formula, method, remark, valence band offset (LaAl0.5Lu0.5O3 relative to Sr0.5Pb0.5Zr0.5Ti0.5O3) [eV]
"LaAlxLu1−xO3 (x = 0.5)/Sr0.5Pb0.5Zr0.5Ti0.5O3 heterojunction, (001) orientation, at the in-plane lattice constant of LaScO3", an ML model of a dielectric-dependent hybrid + SOC, this method failed a lab check, -0.59